ML-r2SCAN+rVV10 with HSE06 band edges predicts that the rhombohedral perovskite-structured LaAlO3(10−14)–CuAu(101) interface has an Ec − EF at the interface of 1.8 eV.
ML-hybrid DFT (HSE06) predicts that Ba3CrTi2O9 (barium chromium titanium oxide) [C2/m, monoclinic] has a predicted energy gap of 1.8 eV.
ML-DFT (r2SCAN) gives Ba9Cd3Ni15O19 (barium cadmium nickel oxide) [P-1, triclinic] a G of 32 GPa.
an ML model of a learned potential predicts that a-Ge–O–N (37 at.% Ge, 40.9 at.% O and 22 at.% N) has a mass density of 3.8 g/cm³.
ML-PBEsol with spin–orbit coupling predicts that Ni2Bi intermetallic [Amm2, orthorhombic] has a room-temperature resistivity of 32 μΩ·cm.
ML-DFT (r2SCAN) gives Ti2Au2C (titanium gold carbide) [P-3m1, trigonal] a bulk modulus of 159 GPa.
ML-DFT (r2SCAN) predicts that a (001) slab of LaPd2Te4 (lanthanum palladium telluride) [I41/a, tetragonal] has an electron work function of 5.0 eV.
ML-DFT (r2SCAN) gives Cr7YSi3B2 [C2/c, monoclinic] an enthalpy of formation of -0.3 eV/atom.
ML-DFT (r2SCAN) predicts that La4O5Te [I-4m2, tetragonal] has a bulk modulus of 85 GPa.
ML-DFT (r2SCAN) gives TiHf7AsP7O8 [Cm, monoclinic] a free-carrier plasma frequency of 1.7 eV.
ML-r2SCAN with HSE06 band edges predicts that substitutional Li on the Zn site in Zn3Mg2SeS4 [I-4m2, tetragonal] (remark: further charges may be stable) has a donor level (+/0) above Ev of 0.3 eV.
ML-r2SCAN+rVV10 gives the (112) surface of NaRbC2O4 [Pnma] a surface energy γ of 0.4 J m-2.
ML-DFT (r2SCAN) predicts that Nb4Ge2Sb2WO18 [Cmcm] has an orientation-averaged linear expansion coefficient α(300 K) of 5 10⁻⁶/K.
ML-r2SCAN+rVV10 predicts that a-Hf–Ti–Mg–O (18.3 at.% Hf, 9.7 at.% Ti, 7.9 at.% Mg and 64 at.% O) (remark: a learned potential made the glass) has an elastic modulus (E) of 138 GPa.
ML-DFT (r2SCAN) gives the neutral P vacancy in P5Te4 [I4/m, tetragonal] (P-rich) a ΔEf of -0.1 eV.
ML-DFT (r2SCAN) predicts that Bi3Ga on amorphous HfO2 (remark: a learned potential made the glass; this method failed a lab check) has an effective workfunction Φ_eff of 4.2 eV.